Within ML-r2SCAN with HSE06's shift, amorphous (Nb2O5)0.565(SiO2)0.387(Ta2O5)0.048 (remark: a learned potential made the glass; this method failed a lab check) is found to have an estimated E_Tauc of 4.31 eV.

Within ML-r2SCAN with HSE06's shift, amorphous (SnO2)0.84(SiO2)0.1(GeO2)0.06 (remark: a learned potential made the glass; this method failed a lab check) is found to have an estimated E_Tauc of 2.44 eV.